# Properties predicted by machine learning for known or invented materials (not simulated directly)

With ML-r²SCAN, we obtain for orthorhombic Ga4Sc3Hf4Pr in Fmmm, no. 69 a Debye temperature Θ_D based on the mean phonon frequency ⟨ω⟩ of 267 K.
With ML-r²SCAN, we obtain for monoclinic SrBa5Si9O24 in C2/c, no. 15 a Debye temperature Θ_D based on the mean phonon frequency ⟨ω⟩ of 875 K.
Calculations on Cu2Ru3O8 in C2/m with ML-r²SCAN yield a Debye temperature Θ_D based on the mean phonon frequency ⟨ω⟩ of 703 K.
With ML-r²SCAN, we obtain for Al4Te in Pm-3m a Debye temperature Θ_D based on the mean phonon frequency ⟨ω⟩ of 348 K.